Estimates from a network trained on simulations for real and hypothetical materials:

[ML-r²SCAN+rVV10] MgCd7Te8 [F-43m], neutral Cd vacancy, Cd-rich: E_f = 2.93 eV
[ML-DFT (r2SCAN)] YTaC2 [R-3m], neutral C monovacancy, C-rich: E_f = 0.43 eV
[ML-r²SCAN+rVV10] RbLiPu2S4 [Cmcm], neutral S vacancy, S-rich: E_f = 4.39 eV
[ML-DFT (r2SCAN)] YHf3Pd4 [P6_3/mmc], neutral Pd monovacancy, Pd-rich: E_f = 2.38 eV
[ML-DFT (r2SCAN)] NaNbN2 [I-42d], neutral N vacancy, N-rich: E_f = 3.61 eV
[ML-DFT (r2SCAN)] Ta2BC [Cmcm], neutral B monovacancy, B-rich: E_f = 1.68 eV
[ML-DFT (r2SCAN)] Bi4As4O11S [Pc], neutral S monovacancy, S-rich: E_f = 2.29 eV
[ML-DFT (r2SCAN)] Mn2Co2NiRhAu2 [P-4m2], neutral Co monovacancy, Co-rich: E_f = 0.95 eV
[ML-r²SCAN+U] V4Te2O13 [C2/m], neutral O monovacancy, O-rich: E_f = 2.42 eV
[ML-DFT (r2SCAN)] SrPd [Cmcm], neutral Pd monovacancy, Pd-rich: E_f = 1.00 eV
[ML-hybrid DFT (HSE06)] TiSiO4 [I4_1/a], neutral O monovacancy, O-rich: E_f = 5.16 eV
[ML-DFT (r2SCAN)] Li25Zr12SiN23 [P1], neutral N monovacancy, N-rich: E_f = 4.33 eV
[ML-DFT (r2SCAN)] FePdIr [Imma], neutral Fe vacancy, Fe-rich: E_f = 1.78 eV
[ML-DFT (r2SCAN)] Li2HgTiSe4 [Pmn2_1], neutral Se monovacancy, Se-rich: E_f = 1.99 eV
[ML-DFT (r2SCAN)] ScAsO4 [I41/amd], neutral Sc vacancy, Sc-rich: E_f = 15.97 eV
[ML-r²SCAN+rVV10] BaAgInSe3 [Cc], neutral Ag vacancy, Ag-rich: E_f = 0.66 eV
[ML-DFT (r2SCAN)] Hf3TaO4 [Pm-3m], neutral O monovacancy, O-rich: E_f = 4.88 eV
[ML-DFT (r2SCAN)] Ti54Ru17 [Immm], neutral Ru monovacancy, Ru-rich: E_f = 3.20 eV
[ML-DFT (r2SCAN)] NiPt3N4 [P-43n], neutral N monovacancy, N-rich: E_f = 0.08 eV
[ML-DFT (r2SCAN)] BaMnCo4SiB2 [P1], neutral Si monovacancy, Si-rich: E_f = 3.36 eV
[ML-DFT (r2SCAN)] CoNi6B [P4/mmm], neutral Ni monovacancy, Ni-rich: E_f = 1.35 eV
[ML-DFT (r2SCAN)] RbHf3NpTi3N8 [Cm], neutral N monovacancy, N-rich: E_f = 3.53 eV
[ML-DFT (r2SCAN)] Zr3CuRu2 [P4/mmm], neutral Cu vacancy, Cu-rich: E_f = 0.95 eV
[ML-DFT (r2SCAN)] ZrZn11Al [C2/m], neutral Zr monovacancy, Zr-rich: E_f = 2.67 eV